Values estimated by a neural network for known or invented materials (not first-principles results)

Formula; Method; Remark; Result
Ca0.5Pb0.5Zr0.25Hf0.75O3/Ba0.5Sr0.5ZrO3 interface, coherently strained to (001)-oriented La0.5Bi0.5Sc0.5Lu0.5O3; an ML model of a dielectric-dependent hybrid+SOC; this method failed a lab check; VBO (Ca0.5Pb0.5Zr0.25Hf0.75O3 − Ba0.5Sr0.5ZrO3) 1.44 eV
Ba0.5Ca0.5Hf0.25Sn0.75O3/Ba0.5Pb0.5Hf0.25Ti0.75O3 interface, coherently strained to (001)-oriented SrZr0.75Ge0.25O3; an ML model of a dielectric-dependent hybrid+SOC; this method failed a lab check; VBO (Ba0.5Ca0.5Hf0.25Sn0.75O3 − Ba0.5Pb0.5Hf0.25Ti0.75O3) -1.35 eV
K0.5Na0.5Ta0.75Nb0.25O3/CaHf0.75Ge0.25O3 on NdGaO3(001); an ML model of a dielectric-dependent hybrid+SOC; this method failed a lab check; VBO (K0.5Na0.5Ta0.75Nb0.25O3 − CaHf0.75Ge0.25O3) 0.11 eV
SrTiO3/CaHfO3 interface, coherently strained to (001)-oriented SrTiO3; an ML model of a dielectric-dependent hybrid+SOC; this method failed a lab check; VBO (SrTiO3 − CaHfO3) 0.67 eV
NaTa0.25Sb0.75O3/SrSnO3 interface, coherently strained to (001)-oriented GdScO3; an ML model of a dielectric-dependent hybrid+SOC; this method failed a lab check; VBO (NaTa0.25Sb0.75O3 − SrSnO3) 0.10 eV
PbTiO3/AgTaO3 interface, coherently strained to (001)-oriented KTaO3; an ML model of a dielectric-dependent hybrid+SOC; this method failed a lab check; VBO (PbTiO3 − AgTaO3) 0.54 eV
LaGa0.25Sc0.75O3/Ba0.5Pb0.5TiO3 interface, coherently strained to (001)-oriented SrZrO3; an ML model of a dielectric-dependent hybrid+SOC; this method failed a lab check; VBO (LaGa0.25Sc0.75O3 − Ba0.5Pb0.5TiO3) -0.74 eV
β-Al1.25Ga0.75O3/β-Al0.25In0.5Ga1.25O3 on β-Al0.5Ga1.5O3(001); an ML model of a dielectric-dependent hybrid+SOC; this method failed a lab check; VBO (β-Al1.25Ga0.75O3 − β-Al0.25In0.5Ga1.25O3) -0.46 eV
β-Bi2O3/β-(Al0.75Ga0.25)2O3 interface, coherently strained to (−201)-oriented β-In0.5Ga1.5O3; an ML model of a dielectric-dependent hybrid+SOC; this method failed a lab check; VBO (β-Bi2O3 − β-Al1.5Ga0.5O3) 1.33 eV
β-Al0.75Ga1.25O3/β-Al1.5Ga0.5O3 on β-Ga2O3(010); an ML model of a dielectric-dependent hybrid+SOC; this method failed a lab check; VBO (β-Al0.75Ga1.25O3 − β-Al1.5Ga0.5O3) 0.15 eV
NaNbO3/K0.5Ag0.5SbO3 interface, coherently strained to (001)-oriented GdScO3; an ML model of a dielectric-dependent hybrid+SOC; this method failed a lab check; VBO (NaNbO3 − K0.5Ag0.5SbO3) -0.46 eV
PbSn0.5Ti0.5O3/PbSnO3 interface, coherently strained to (001)-oriented Ba0.5Pb0.5TiO3; an ML model of a dielectric-dependent hybrid+SOC; this method failed a lab check; VBO (PbSn0.5Ti0.5O3 − PbSnO3) 0.27 eV
LaAl0.25Sc0.75O3/SrZr0.5Hf0.5O3 interface, coherently strained to (001)-oriented KNb0.75Sb0.25O3; an ML model of a dielectric-dependent hybrid+SOC; this method failed a lab check; VBO (LaAl0.25Sc0.75O3 − SrZr0.5Hf0.5O3) 0.55 eV
β-Al1.25In0.25Ga0.5O3/β-Al0.75In0.25GaO3 interface, coherently strained to (001)-oriented β-Al0.75Ga1.25O3; an ML model of a dielectric-dependent hybrid+SOC; this method failed a lab check; VBO (β-Al1.25In0.25Ga0.5O3 − β-Al0.75In0.25GaO3) -0.19 eV
La0.5Bi0.5Ga0.5In0.5O3/SrSnO3 interface, coherently strained to (001)-oriented KNbO3; an ML model of a dielectric-dependent hybrid+SOC; this method failed a lab check; VBO (La0.5Bi0.5Ga0.5In0.5O3 − SrSnO3) 1.47 eV
β-(Al0.375Ga0.625)2O3/β-Al1.25In0.5Ga0.25O3 interface, coherently strained to (010)-oriented β-Al0.75In0.5Ga0.75O3; an ML model of a dielectric-dependent hybrid+SOC; this method failed a lab check; VBO (β-Al0.75Ga1.25O3 − β-Al1.25In0.5Ga0.25O3) 0.21 eV
β-Al1.5Ga0.5O3/β-Al0.25In0.25Ga1.5O3 on β-Ga2O3(−201); an ML model of a dielectric-dependent hybrid+SOC; this method failed a lab check; VBO (β-Al1.5Ga0.5O3 − β-Al0.25In0.25Ga1.5O3) -0.48 eV
InLuO3/SrGeO3 interface, coherently strained to (001)-oriented PbZr0.25Ti0.75O3; an ML model of a dielectric-dependent hybrid+SOC; this method failed a lab check; VBO (InLuO3 − SrGeO3) 0.36 eV
CaHfO3/Ba0.5Ca0.5TiO3 on CaHf0.25Sn0.75O3(001); an ML model of a dielectric-dependent hybrid+SOC; this method failed a lab check; VBO (CaHfO3 − Ba0.5Ca0.5TiO3) -0.65 eV
PbZrO3/KTa0.5Nb0.5O3 interface, coherently strained to (001)-oriented KNb0.5Sb0.5O3; an ML model of a dielectric-dependent hybrid+SOC; this method failed a lab check; VBO (PbZrO3 − KTa0.5Nb0.5O3) 0.92 eV
LaAl0.5Lu0.5O3/Ca0.5Pb0.5SnO3 interface, coherently strained to (001)-oriented PrScO3; an ML model of a dielectric-dependent hybrid+SOC; this method failed a lab check; VBO (LaAl0.5Lu0.5O3 − Ca0.5Pb0.5SnO3) -0.40 eV
β-AlIn0.25Ga0.75O3/β-Al1.5In0.5O3 on β-In0.25Ga1.75O3(−201); an ML model of a dielectric-dependent hybrid+SOC; this method failed a lab check; VBO (β-AlIn0.25Ga0.75O3 − β-Al1.5In0.5O3) 0.05 eV
β-(Al0.625Ga0.375)2O3/β-Al0.75In0.25GaO3 interface, coherently strained to (−201)-oriented β-AlGaO3; an ML model of a dielectric-dependent hybrid+SOC; this method failed a lab check; VBO (β-Al1.25Ga0.75O3 − β-Al0.75In0.25GaO3) -0.42 eV
β-AlGaO3/β-(Al0.75Ga0.25)2O3 interface, coherently strained to (001)-oriented β-Ga2O3; an ML model of a dielectric-dependent hybrid+SOC; this method failed a lab check; VBO (β-AlGaO3 − β-Al1.5Ga0.5O3) 0.17 eV
K0.5Ag0.5Ta0.5Nb0.5O3/KNbO3 on NdScO3(001); an ML model of a dielectric-dependent hybrid+SOC; this method failed a lab check; VBO (K0.5Ag0.5Ta0.5Nb0.5O3 − KNbO3) 0.13 eV
β-Al0.75In0.5Ga0.75O3/β-(Al0.625Ga0.375)2O3 interface, coherently strained to (001)-oriented β-AlGaO3; an ML model of a dielectric-dependent hybrid+SOC; this method failed a lab check; VBO (β-Al0.75In0.5Ga0.75O3 − β-Al1.25Ga0.75O3) 0.45 eV
KNbO3/K0.5Ag0.5Nb0.75Sb0.25O3 on AgNbO3(001); an ML model of a dielectric-dependent hybrid+SOC; this method failed a lab check; VBO (KNbO3 − K0.5Ag0.5Nb0.75Sb0.25O3) -0.15 eV
LaGaO3/PbHf0.5Ti0.5O3 interface, coherently strained to (001)-oriented KTaO3; an ML model of a dielectric-dependent hybrid+SOC; this method failed a lab check; VBO (LaGaO3 − PbHf0.5Ti0.5O3) -1.01 eV
Sr0.5Ca0.5SnO3/SrSnO3 interface, coherently strained to (001)-oriented SrTiO3; an ML model of a dielectric-dependent hybrid+SOC; this method failed a lab check; VBO (Sr0.5Ca0.5SnO3 − SrSnO3) 0.00 eV
KTaO3/Sr0.5Pb0.5SnO3 on SrTiO3(001); an ML model of a dielectric-dependent hybrid+SOC; this method failed a lab check; VBO (KTaO3 − Sr0.5Pb0.5SnO3) -0.85 eV
Sr0.5Ca0.5SnO3/KNb0.75Sb0.25O3 interface, coherently strained to (001)-oriented BiAl0.75Sc0.25O3; an ML model of a dielectric-dependent hybrid+SOC; this method failed a lab check; VBO (Sr0.5Ca0.5SnO3 − KNb0.75Sb0.25O3) -0.33 eV
Sr0.5Ca0.5ZrO3/KNbO3 interface, coherently strained to (001)-oriented SrTiO3; an ML model of a dielectric-dependent hybrid+SOC; this method failed a lab check; VBO (Sr0.5Ca0.5ZrO3 − KNbO3) -0.31 eV